Rough figures, taken from calculations and perturbed at random

alpha-Al2O3 (R-3c), zirconium on the aluminum site next to carbon on the aluminum site (Zr_Al–C_Al); approximate hybrid DFT (HSE06) (remark: C_Al–Zr_Al(-2) has rearranged away from the named sites; the host may rearrange around C_Al–Zr_Al(-2); C_Al–Zr_Al(-3) has rearranged away from the named sites; the host may rearrange around C_Al–Zr_Al(-3)); (2-/3-) charge transition level above the VBM: 5.6 eV
monoclinic HfO4Zr (Pc), interstitial hydrogen next to titanium on the hafnium site (H_i–Ti_Hf), ordered alloy; approximate hybrid DFT (HSE06); (2-/3-) charge transition level above the VBM: 5.29 eV
low quartz (O2Si), tin on the silicon site next to hafnium on the silicon site (Sn_Si–Hf_Si); approximate hybrid DFT (HSE06); (+/0) charge transition level above the VBM: 0.41 eV
monoclinic HfO2, silicon on the hafnium site next to sulfur on the oxygen site (Si_Hf–S_O); approximate hybrid DFT (HSE06) (remark: S_O–Si_Hf(+4) has rearranged away from the named sites; a level of S_O–Si_Hf may be missing); (4+/0) charge transition level above the VBM: 1.53 eV